the InAlAs (In content 75%)–Al0.5625Ga0.4375As0.375Sb0.625 heterointerface, pseudomorphic on InP(110) was studied in ML-HSE06 + spin-orbit coupling (remark: this method failed a lab check), where its VBO (In0.75Al0.25As relative to Al0.5625Ga0.4375As0.375Sb0.625) equals -0.3 eV.